## SrMg$_{9}$Ni$_{3}$ in C2/m
ML-r2SCAN results
σ$_{abs}$/V for a small spherical nanoparticle in water at λ = 400–700 nm: 16.4 μm²/μm³

## AgGa$_{8}$ in I4/mmm
ML-r2SCAN results
σ$_{abs}$/V for a small spherical nanoparticle in water at λ = 400–700 nm: 2.71 μm²/μm³

## HfY$_{3}$ in Imm2
ML-r2SCAN results
σ$_{abs}$/V for a small spherical nanoparticle in water at λ = 400–700 nm: 15.3 μm²/μm³

## MnPd$_{4}$NiP in P4/mmm
ML-r2SCAN results
σ$_{abs}$/V for a small spherical nanoparticle in water at λ = 400–700 nm: 15.1 μm²/μm³

## Sr$_{3}$LaY$_{3}$In$_{8}$ in R-3m
ML-r2SCAN+rVV10 results
σ$_{abs}$/V for a small spherical nanoparticle in water at λ = 400–700 nm: 18.2 μm²/μm³

## Zr$_{2}$PSn$_{3}$ in I4$_{1}$/amd
ML-r2SCAN results
σ$_{abs}$/V for a small spherical nanoparticle in water at λ = 400–700 nm: 10.7 μm²/μm³

## MgZr$_{3}$Tc$_{2}$ in P4/mmm
ML-r2SCAN results
σ$_{abs}$/V for a small spherical nanoparticle in water at λ = 400–700 nm: 12.0 μm²/μm³

## CaSiTc$_{3}$Ru in P6$_{3}$/mmc
ML-r2SCAN results
σ$_{abs}$/V for a small spherical nanoparticle in water at λ = 400–700 nm: 11.9 μm²/μm³

## Ga$_{2}$Sn$_{4}$Bi$_{5}$Pt$_{4}$Au$_{3}$ in P3m1
ML-r2SCAN results
σ$_{abs}$/V for a small spherical nanoparticle in water at λ = 400–700 nm: 12.7 μm²/μm³

## NiGe$_{4}$P$_{2}$ in P1
ML-r2SCAN results
σ$_{abs}$/V for a small spherical nanoparticle in water at λ = 400–700 nm: 8.06 μm²/μm³

## YSc$_{2}$Au in Immm
ML-r2SCAN results
σ$_{abs}$/V for a small spherical nanoparticle in water at λ = 400–700 nm: 22.3 μm²/μm³

## SrIr$_{2}$AlAs in I4mm
ML-r2SCAN results
σ$_{abs}$/V for a small spherical nanoparticle in water at λ = 400–700 nm: 16.8 μm²/μm³

## V$_{8}$Cr$_{3}$Fe$_{3}$CuW in Pmmm
ML-r2SCAN results
σ$_{abs}$/V for a small spherical nanoparticle in water at λ = 400–700 nm: 9.7 μm²/μm³

## YRh$_{4}$Si$_{8}$ in I4/mmm
ML-r2SCAN results
σ$_{abs}$/V for a small spherical nanoparticle in water at λ = 400–700 nm: 11.4 μm²/μm³

## TaSiS in P4/nmm
ML-r2SCAN results
σ$_{abs}$/V for a small spherical nanoparticle in water at λ = 400–700 nm: 11.3 μm²/μm³

## Zn$_{3}$InGa$_{3}$ in P6$_{3}$/mmc
ML-r2SCAN results
σ$_{abs}$/V for a small spherical nanoparticle in water at λ = 400–700 nm: 4.26 μm²/μm³

## PtTiAuIn in P4mm
ML-r2SCAN results
σ$_{abs}$/V for a small spherical nanoparticle in water at λ = 400–700 nm: 14.2 μm²/μm³

## Ca$_{2}$Cu$_{2}$Sn in Immm
ML-r2SCAN results
σ$_{abs}$/V for a small spherical nanoparticle in water at λ = 400–700 nm: 25.2 μm²/μm³

## Hf$_{3}$Ni$_{2}$CdGa$_{3}$ in P-62m
ML-r2SCAN results
σ$_{abs}$/V for a small spherical nanoparticle in water at λ = 400–700 nm: 11.7 μm²/μm³

## Al$_{8}$TlPt$_{2}$PbAu in Pmn2$_{1}$
ML-r2SCAN results
σ$_{abs}$/V for a small spherical nanoparticle in water at λ = 400–700 nm: 12.1 μm²/μm³

## ScZrRh6 in P4/mmm
ML-r2SCAN results
σ$_{abs}$/V for a small spherical nanoparticle in water at λ = 400–700 nm: 13.1 μm²/μm³

## Sc$_{4}$Si$_{2}$N in I4/mmm
ML-r2SCAN results
σ$_{abs}$/V for a small spherical nanoparticle in water at λ = 400–700 nm: 16.4 μm²/μm³

## BaAl$_{2}$Co$_{2}$Cu$_{4}$Ni$_{13}$ in P6/mmm
ML-r2SCAN results
σ$_{abs}$/V for a small spherical nanoparticle in water at λ = 400–700 nm: 17.3 μm²/μm³

## ZrVMn in P2/m
ML-r2SCAN results
σ$_{abs}$/V for a small spherical nanoparticle in water at λ = 400–700 nm: 12.3 μm²/μm³